Calculated results with some random noise added

approximate HSE06 gives a nearest-neighbor pair of a Mg atom occupying a Ti site and a Mg_Ti substitution in tetragonal SrTiO3 [I4/mcm] (remark: sensitive to the host's soft mode; the perfect host can distort, which the reference lacks; the host may rearrange around Mg_Ti–Mg_Ti(0); the host may rearrange around Mg_Ti(0)) a neutral binding energy of -0.34 eV. approximate HSE06 predicts that diffusing Ta interstitials carrying total charge +2 in HfO2 [Pca21] (polar orthorhombic, unpaired electrons: 1) (remark: r2SCAN's barrier changed by +0.33 eV from the smaller supercell to the larger, so it may not be converged in the cell's size) has a migration enthalpy (along [0 0 1]) of 2.62 eV. approximate HSE06 predicts that a nearest-neighbor pair of a Cd_In substitution and a C_P substitution in zinc-blende InP (remark: C_P–Cd_In can rearrange into a lower defect) has a complex binding energy with E_F at the conduction band's bottom of -0.58 eV. approximate HSE06 gives the Al_Ga-N_O complex in crystalline InGaZnO4, with Ga and Zn ordered in rows an energy released by the reaction Al_Ga(0) + N_O(-1) → Al_Ga–N_O(-1) of -0.24 eV.